Estimates from a network trained on simulations for possibly hypothetical materials (not simulated directly)

crystal	space group	case	theory	result
monoclinic SrCu3NiO5	C2/m, monoclinic	-	ML-r²SCAN	lattice vibrational free energy at 50 K 55.3 meV atom⁻¹
orthorhombic Sr2AsMgP	Cmc21, orthorhombic	-	ML-r2SCAN+rVV10 and r2SCAN	maximum thickness-shear electromechanical coupling coefficient k² 3.9 %
rhombohedral PdHg7As7O6	R3, rhombohedral	-	ML-r²SCAN	average volume per atom 21.5 Å3/atom
rhombohedral SnGe3Se4	R3m, rhombohedral	-	ML-r2SCAN + SOC	energy separation of the spin-split conduction bands 25.4 meV
orthorhombic YCuZrTe4	Imma, orthorhombic	-	ML-r²SCAN	negative ratio of transverse to axial strain 0.305
cubic Sr2NbMoO6	Fm-3m, cubic	-	ML-r2SCAN+U shifted to the HSE06 gap	refractive index n (λ = 589 nm) 2.88
P63mc AlN(10-10) on I41/amd LuPO4(100)	-	-	ML-r2SCAN+rVV10 with HSE06 band edges	electron barrier from LuPO4 into AlN -0.56 eV
tetragonal Hf3Nb2Si3B10	P4/mmm, tetragonal	-	ML-r²SCAN	interband ε_2 at 1.25 eV 34.1
La4AgIn3	P4/mmm	-	ML-r²SCAN	L* 81.2
tetragonal ErNi2As2	I4/mmm, tetragonal	-	ML-r²SCAN	elastic modulus c66 36.4 GPa
tetragonal Hf3Pt4Bi4	I-42m, tetragonal	-	ML-r2SCAN shifted to the HSE06 gap	lowest photon energy with direct absorption coefficient α_dir ≥ 1 μm⁻¹ 0.91 eV
Co2Al4O9	Pbam	-	ML-DD-r2SCANH with spin-orbit coupling	DD-r2SCANH minimum direct gap minus fundamental gap 0.025 eV
(10-14) rhombohedral SbLaTe2 surface	R3m, rhombohedral	from the bulk band edges	ML-r2SCAN+rVV10	EA 3.83 eV
rhombohedral KRbSn2Br6	R3, rhombohedral	-	ML-r2SCAN+rVV10 shifted to the HSE06 gap	predicted optical absorption onset relative to E_g 0.036 eV
GaVW2O8	P2/c	-	ML-r2SCAN+U	specific heat at constant volume at 298 K 0.356 J g⁻¹ K⁻¹
monoclinic Ca11Lu14O32	C2, monoclinic	-	ML-r²SCAN	ε_0 − ε_∞ 9.1
triclinic La3BiO7	P-1, triclinic	-	ML-r2SCAN and HSE06	maximum IR mode intensity 1303 km/mol
Sr3AlMg	C2/m	-	ML-r²SCAN	absorption cross section per unit volume of a small sphere in water from 400 to 700 nm 39.0 μm²/μm³
hexagonal CaRh2Ga3	P6/mmm, hexagonal	-	ML-r²SCAN	real part of the dielectric constant at a wavelength of 633 nm -5.0
tetragonal YIrPtGe2	P4/nmm, tetragonal	-	ML-r²SCAN	normalized volume derivative of the magnetic moment, (V/M)(dM/dV) 1.60
monoclinic ZnIn2TeS3	P2/m, monoclinic	-	ML-r2SCAN+rVV10	predicted derivative of the band gap with respect to ln V -1.02 eV
LaNi2Al4	P42/mnm	-	ML-r²SCAN	elastic modulus c33 182 GPa
orthorhombic Nb2Zn4Ni3Pt3Au6	Pmm2, orthorhombic	-	ML-r²SCAN	elastic modulus c66 59.3 GPa
cubic CBiSe	P213, cubic	at 300 K	ML-r²SCAN	constant-volume volumetric heat capacity ρc_v 1.37 MJ/(m³ K)